Surrogate-model predictions

estimated HSE06 gives an interstitial Li atom with the W_Zn substitutional defect as its nearest neighbour in cubic ZnS a binding energy of the neutral pair of 1.2 eV. estimated HSE06 predicts that N at an As site beside Cl on the As site in ZB GaAs (remark: shallow levels aren't counted) has a thermodynamic charge transition level (+1/0) from the valence band of 0.91 eV. estimated r2SCAN predicts that N_i [-1] in HfSiO4 [I41/amd] (zircon-type) has a migration energy of 1.27 eV. ML-HSE06 gives a complex of La on the Ga site and W in place of one Ga atom in wurtzite GaN a pair binding energy at total charge +3 of 0.25 eV. estimated HSE06 gives the nearest-neighbour configuration of Sr at a site normally held by Al and substitutional B on the Al site in wurtzite AlN [P63mc] a binding energy (attraction positive) for B_Al(+1) + Sr_Al(+1) → B_Al–Sr_Al(+2) of 0.69 eV. ML-HSE06 predicts that a nearest-neighbor pair of a K_i interstitial and substitutional C on the Ga sublattice in β-Ga2O3 has an energy released by the reaction C_Ga(+1) + K_i(+1) → C_Ga–K_i(+2) of 0.25 eV. ML-HSE06 predicts that the nearest-neighbour configuration of a single O interstitial and Sn occupying one C site in diamond (remark: shallow levels aren't counted) has a position of the 0/-2 level above the VBM of 3.8 eV. ML-predicted HSE06 predicts that a vanadium interstitial complexed with a N interstitial in alpha-quartz silicon(IV) oxide [P3_221] has an Eb (neutral pair from neutral constituents, positive = bound) of 4.2 eV. ML-estimated HSE06 predicts that the C_O-Cl_i pair in Cu2O [Pn-3m] has a binding energy (positive if they attract) (between neutral defects) of 1.61 eV. estimated HSE06 gives the Cu_i defect in the first coordination shell of the N_i defect in rhombohedral LaAlO3 [R-3c] a binding energy for E_F pinned at the conduction band's bottom of 0.56 eV. surrogate HSE06 predicts that Sc on Sn's site next to Zr on Sn's site in litharge-type SnO has a binding energy with pair and constituents neutral of 0.07 eV. estimated HSE06 gives the first-neighbour pair formed by Sb substituting for Si and the Fe interstitial in diamond cubic Si [Fd-3m] a neutral-state association energy of 0 eV. ML-HSE06 gives a single P atom replacing Si directly beside Sc at a site normally held by Si in β-Si3N4 [P63/m] a defect-pair binding energy for P_Si(-3) + Sc_Si(-1) → P_Si–Sc_Si(-4) of -0.98 eV. estimated HSE06 predicts that substitutional Se on the O site in the first coordination shell of La occupying one Si site in orthorhombic Si2N2O (remark: shallow levels aren't counted) has a position of the +1/0 level above the VBM of 1.78 eV. estimated HSE06 gives the O interstitial next to the vanadium interstitial in diamond-cubic Ge [No. 227] (remark: shallow levels aren't counted) an ε(1+/2+) − Ev of 0.11 eV. ML-estimated HSE06 predicts that the H_i-N_i complex in rutile GeO2 has a binding energy (positive if they attract) (H_i(+1) + N_i(+2) → H_i–N_i(+3)) of -0.37 eV.